Estimated by a model fitted to DFT

We ran surrogate HSE06 hybrid DFT on the Cl$_\text{C}$-Cl$_\text{C}$ complex in 4H-silicon carbide (remark: shallow levels aren't counted) and found that its transition level ε(-/2-) measured from the VBM is 3.11 eV. When the Cr$_\text{i}$-La$_\text{Hf}$ complex in monoclinic hafnia is calculated with ML-estimated HSE06 hybrid DFT, the E$_b$ for La$_\text{Hf}^{-}$ + Cr$_\text{i}^{0}$ → (La$_\text{Hf}$–Cr$_\text{i}$)$^{-}$ (energy cost of separating the pair) is 0.34 eV.